Machine-learning estimates, not calculations

Compound	Functional	Remark	Result
chromium(111) (Im3̄m) on a nickel arsenide (101̄0) (P6₃/mmc) substrate	surrogate r2SCAN+rVV10	-	work of separation per unit area 3.73 J/m^2
gallium(010)/cadmium fluoride (111) interface	surrogate r2SCAN+rVV10	this method failed a lab check: a work of adhesion's change between two substrates	interface separation energy 0.99 J/m^2
Ti₃InN(111) (Pm3̄m) on a neodymium hexaboride (111) (Pm3̄m) substrate	surrogate r2SCAN+rVV10	-	work of separation per unit area 3.57 J/m^2
sodium bismuthate (0001) (R3̄) on a zinc sulfide (110) (F4̄3m) substrate	surrogate r2SCAN+rVV10	-	work of separation per unit area 0.26 J/m^2
yttrium hexaboride (111) (Pm3̄m) on a boron subphosphide (0001) (R3̄m) substrate	surrogate r2SCAN+rVV10	this method failed a lab check: work of separation	work of separation per unit area 3.06 J/m^2
AlInAs₂(100) (P4̄m2) [zincblende (110)] on a lead sulfide (100) (Fm3̄m) substrate	surrogate r2SCAN+rVV10	-	work of separation per unit area 0.52 J/m^2
Y₂BiO₂(001) (I4/mmm) on a SrAgP(101̄4) (P6₃/mmc) substrate	surrogate r2SCAN+rVV10	this method failed a lab check: work of separation	work of separation per unit area 1.39 J/m^2
MgAu(111) (Pm3̄m) on an aluminum arsenide (110) (F4̄3m) substrate	surrogate r2SCAN+rVV10	this method failed a lab check: work of separation	work of separation per unit area 1.22 J/m^2
dysprosium chloride (021) (Cmcm) on a zinc sulfide (110) (F4̄3m) substrate	surrogate r2SCAN+rVV10	-	work of separation per unit area 0.26 J/m^2
terbium(0001) (P6₃/mmc) on a ZrW₂(110) (Fd3̄m) substrate	surrogate r2SCAN+rVV10	-	work of separation per unit area 3.92 J/m^2
Co₂MnSi(110) (Fm3̄m) on a chromium tetraboride (101) (Pnnm) substrate	surrogate r2SCAN+rVV10	-	work of separation per unit area 3.77 J/m^2
vanadium(110) (Im3̄m) on a scandium dodecaboride (100) (Fm3̄m) substrate	surrogate r2SCAN+rVV10	-	work of separation per unit area 5.42 J/m^2
Zr₅Te₆(112̄0) (P3̄m1) on a strontium zirconate (110) (Pm3̄m) substrate	surrogate r2SCAN+rVV10	this method failed a lab check: work of separation	work of separation per unit area 1.67 J/m^2
hafnium ditelluride (0001) (P3̄m1) on a silicon ditelluride (0001) (P3̄m1) substrate	surrogate r2SCAN+rVV10	-	work of separation per unit area 0.36 J/m^2
Zr₃Al₃C₅(0001) (P6₃/mmc) on a strontium chloride (111) (Fm3̄m) substrate	surrogate r2SCAN+rVV10	this method failed a lab check: work of separation	work of separation per unit area 0.54 J/m^2
palladium(110) (Fm3̄m) on a palladium tetrafluoride (110) (Fdd2) substrate	surrogate r2SCAN+rVV10	this method failed a lab check: work of separation	work of separation per unit area 2.14 J/m^2
ZrRu(111) (Pm3̄m) on a barium trisulfide (100) (P4̄2₁m) substrate	surrogate r2SCAN+rVV10	this method failed a lab check: work of separation	work of separation per unit area 3.15 J/m^2
tantalum phosphide (001) (I4₁md) on a calcium sulfate (010) (Cmcm) substrate	surrogate r2SCAN+rVV10	this method failed a lab check: work of separation	work of separation per unit area 0.87 J/m^2
scandium borate (101̄1) (R3̄c) on a gallium oxide (011̄2) (R3̄c) substrate	surrogate r2SCAN+rVV10	-	work of separation per unit area 1.32 J/m^2
osmium(0001) (P6₃/mmc) on a ZrW₂(111) (Fd3̄m) substrate	surrogate r2SCAN+rVV10	-	work of separation per unit area 6.32 J/m^2
Ni₂In₃(011̄1) (P3̄m1) on an Y₅Ge₃(101̄0) (P6₃/mcm) substrate	surrogate r2SCAN+rVV10	-	work of separation per unit area 2.13 J/m^2
tin(100) (I4₁/amd) on a molybdenum dioxide (101̄) (P2₁/c) substrate	surrogate r2SCAN+rVV10	-	work of separation per unit area 0.71 J/m^2
Pm-3m ScPt(110) on Pm-3m YB6(110)	surrogate r2SCAN+rVV10	-	work of separation per unit area 3.08 J/m^2
Nb₅Se₄(110) (I4/m) on a tungsten(110) (Im3̄m) substrate	surrogate r2SCAN+rVV10	-	work of separation per unit area 2.51 J/m^2